ML estimates for real and hypothetical materials (not calculations).

Within ML-r2SCAN+rVV10 shifted to the HSE06 gap, HgCuBSe3 in C2/m, No. 12 is found to have a long-wavelength birefringence of 0.59.
Within ML-DFT-r2SCAN, Sc2RhPt3Ge4 in P-4m2 is found to have a root mean square (RMS) electron velocity on the Fermi surface of 4.85 ×10⁵ m/s.
NaPdPaSe3 in Cmcm, No. 63 was studied in ML-DFT-HSE06, where its predicted minimum direct band gap with spin-orbit coupling equals 1.39 eV.
Within ML-DFT-r2SCAN, Ca2Pd3Al9 in Cmcm, No. 63 is found to have a reflectance at 550 nm of 58.8 %.
Within ML-r2SCAN+rVV10 and r2SCAN, GeBr2 in P2_12_12_1, No. 19 is found to have a maximum thickness-shear-mode (TSM) coupling coefficient k² of 1.5 %.
Within ML-DFT-r2SCAN, Mo3In in I4/mmm, No. 139 is found to have a bare intraband plasma frequency ħω_p of 3.54 eV.
Zn8VSi2 in Immm, No. 71 was studied in ML-DFT-r2SCAN, where its resistivity × MFP along the best axis equals 17.0 ×10⁻¹⁶ Ω m².
Within ML-DFT-r2SCAN, Sr2AlSbN4 in Pmn21 is found to have a cohesive energy of 4.34 eV/atom.
Within ML-DFT-r2SCAN, ordered BeTe0.5Se0.5 in P-4m2, No. 115 is found to have a pressure coefficient of the band gap dE_g/dP of -33 meV/GPa.
Within ML-r2SCAN shifted to the HSE06 gap with spin–orbit coupling, ordered Cs0.5Rb0.5Br in P4/mmm, No. 123 is found to have a predicted energy difference ΔE (absorption onset minus band gap) of 0.064 eV.
cubic Mg3NF3(100) covered by bcc Cr(100) was studied in ML-r2SCAN+rVV10, where its shortest interfacial contact distance equals 2.13 Å.
MgZr2Pd2Pt2 in C2/m, No. 12 was studied in ML-DFT-r2SCAN, where its luminous transmittance of a 10 nm thick film equals 28.1 %.
Within ML-DFT-r2SCAN, YAu2Zn6 in P4/mmm is found to have an imaginary part of the interband dielectric function at 1.25 eV of 25.3.
B on Si's site in Ag2ZnSiTe4 in I-42m was studied in ML-DFT-HSE06 (remark: further charges may be stable), where its E_CBM - E(-/0) equals 0.88 eV.
Within ML-DFT-HSE06, MgSi(SO4)3 in R3c, No. 161 is found to have a reflectance R (hν < Eg) of 0.0423.
Within ML-DFT-r2SCAN, ZrScInAu6 in Fmm2, No. 42 is found to have an imaginary part of the interband dielectric function at 1.25 eV of 30.5.